Note: every value here is a machine-learned estimate of the named method's result; none was calculated or measured. Some random noise has been added.

ML-estimated r2SCAN | an interstitial Na atom at the interface between VSi2 and Ge(110) (remark: an idealized interface) | segregation energy per dopant atom | -1.6 eV
[ML-estimated r2SCAN] The interface segregation energy (lowest-energy interface site minus semiconductor bulk site) for the Zn_Si substitutional defect at the interface of W5Si3 (W5Si3 type) on Si(111) (remark: an idealized interface) is -1.88 eV.
Going by ML-estimated r2SCAN, the segregation energy for the V3B2 (relaxed from COD 1510850)/Si(111) heterointerface hosting an interstitial Au atom (remark: an idealized interface) should be about -2.8 eV.
Applied to the TaNi2Ga/Si(110) interface with a single Ni interstitial (remark: an idealized interface), ML-estimated r2SCAN gives the interface segregation energy (lowest-energy interface site minus semiconductor bulk site) as about -1.00 eV.
The ML-estimated r2SCAN energy of segregation (dopant at the optimal interface site minus dopant in the semiconductor) for Sb on Si(111) with the F interstitial at the interface (remark: an idealized interface) is -1.61 eV.
Note that the ML-estimated r2SCAN bulk-to-interface segregation energy for substitutional Bi on the Si site at the interface of Si(111) with an overlayer of PtIn2 (relaxed from COD 9009697) (remark: an idealized interface) is -1.19 eV.
Based on ML-estimated r2SCAN, the segregation energy per dopant atom for a single In atom replacing Si at the buried interface of Ca-covered Si(001) (remark: an idealized interface) is estimated at about -1.65 eV.
ML-estimated r2SCAN predicts the interface segregation energy (referenced to the dopant inside the semiconductor, negative if the best interface site attracts it) for an interstitial Fe atom located at the Ge(001)/AuZn boundary (remark: an idealized interface) to be -2.1 eV.
For N on the Si sublattice at the interface that Si(111) forms with Au3Zn (relaxed from COD 1510522) (remark: an idealized interface), ML-estimated r2SCAN gives the segregation energy per dopant atom as -1.9 eV.
